# Estimates from a network trained on simulations for known or invented materials

According to ML-HSE06 on a learned potential's paths, interstitial magnesium (Mg_i) diffusion in CdMg2Se3 (Fdd2) (ion charge: 2, path: the easiest) has a migration barrier Em of 0.79 eV.
According to ML-HSE06 on a learned potential's paths, indium vacancy hopping in AgIn2LiTe4 (I-42m) (ion charge: 1, path: the easiest) has a migration barrier Em of 1.03 eV.
According to ML-r2SCAN on a learned potential's paths, oxygen vacancy hopping in Al3CrO6 (Pc) (path: the easiest) has a migration barrier Em of 1.46 eV.
According to ML-r2SCAN on a learned potential's paths, interstitial gallium (Ga_i) diffusion in gallium mononitride (F-43m) (ion charge: 3, path: the easiest) has a migration barrier Em of 1.31 eV.
According to ML-HSE06 on a learned potential's paths, scandium vacancy hopping in scandium pyrosilicate (C2/m) (ion charge: 3, path: the easiest) has a migration barrier Em of 1.70 eV.
According to ML-HSE06 on a learned potential's paths, interstitial tellurium (Te_i) diffusion in ordered Hg0.125Zn0.875Te (F-43m) (path: the easiest) has a migration barrier Em of 0.25 eV.
According to ML-r2SCAN+rVV10 on a learned potential's paths, Se migration by the vacancy mechanism in Zr2NiSe6 (C2/m) (path: the easiest) has a migration barrier Em of 1.09 eV.
According to ML-HSE06 on a learned potential's paths, fluorine vacancy hopping in BaBe2F8Mn (C2/m) (ion charge: -1, path: the easiest) has a migration barrier Em of 0.19 eV.